Machine-learning estimates, not calculations

## bcc chromium(111) with an A15 Nb3Te(111) overlayer
estimated r²SCAN+rVV10 results
W_sep: 4.18 J/m²